Estimates, from a fitted model

compound | ML-estimated C_12 [GPa]
Mo3Sn7: 76
As7Se3: 19.2
K2SeI6: 12.3
TiRh4: 179
TlBiAs2: 32.9
Sn0.8In0.2: 44.1
Co2.09Nb1.91: 156
PbMg0.18Nb0.82O3: 71
titanium monochloride: 28.1
In3Ga4As7: 46.7
B2Rh: 200
RbCsCl2: 7.9
Sc2ZnO4: 133
MoNbCu: 151
Mn1.3Ni0.7Ga: 88
Mo3Sb5.33Te1.67: 72
MgCoCl4: 22.8
Si2S: 17.0
Rb2CaF4: 17.8
Cl3Pd2 (P4/mmm): 17.3
V0.41Cr0.59: 135
PH4Cl: 7.4
Nb0.57Mo0.43: 146
CeRu2Si1.96Ge0.04: 73
Ca0.12Mn2.33Zn0.1Al1.98Si3Fe0.47O12: 111
nickel(II) hydride: 104
Sr3Sb2 (Ia-3): 20.1
ClNbV (Im-3m): 68
CeTc2: 115
Hf0.94Pr0.06O1.909: 152
V0.62Cr0.38: 136
Tl2SeCl6: 14.7